Estimated by a model fitted to DFT

* monoclinic HfO2, one O atom in an interstitial position immediately neighbouring Al substituting for Hf: ML-estimated HSE06 (remark: shallow levels aren't counted) transition level above valence band (-1/-3) 2.78 eV
* silicon, interstitial O atom directly beside a single Pd atom replacing Si: ML-HSE06 (remark: shallow levels aren't counted) (0/-1) level measured from the valence band maximum 0.94 eV
* diamond, Zn atom occupying a C site next to a C_i interstitial: ML-predicted HSE06 (remark: shallow levels aren't counted) ε(+1/0) − E_V 2.16 eV
* theta-Al2O3 (C2/m), Sc on Al's site next to a vacancy of O: estimated HSE06 (remark: shallow levels aren't counted) transition level above valence band (0/-1) 6.03 eV
* wurtzite GaN, nearest-neighbour configuration of Na at a site normally held by Ga and Ca at a site normally held by Ga: ML-HSE06 (remark: shallow levels aren't counted) transition level above valence band (+1/0) 0.2 eV
* c-In2O3, W substituting for In next to an interstitial C atom: ML-estimated HSE06 (remark: shallow levels aren't counted) E(+7/+5) − E_VBM 0.82 eV
* β-Ga2O3 (C2/m), lanthanum replacing a gallium atom paired with interstitial lithium: ML-estimated HSE06 (remark: shallow levels aren't counted) (+2/+1) level measured from the valence band maximum 0.34 eV
* germanium, Be occupying one Ge site and one In atom in place of a host Ge atom side by side: ML-HSE06 (remark: shallow levels aren't counted) E(-2/-3) − E_VBM 0.5 eV